Calculated results with some random noise added

Calculations on a substitutional aluminum impurity at the hafnium site next to a substitutional silicon impurity at the hafnium site in monoclinic HfO2 with approximate HSE06 hybrid DFT (remark: some electrons of Al_Hf–Si_Hf(-3) may be the host's own; some electrons of Si_Hf(-2) may be the host's own) yield a binding energy Eb (energy cost of separating the pair) for n-type limit, EF = Ec of 0.14 eV.
Calculations on Fe migration by the interstitial mechanism in Si (space group Fd-3m) (diamond-cubic, charge 0, unpaired electrons: 2) with approximate HSE06 hybrid DFT yield an energy barrier for three-dimensional migration of 0.37 eV.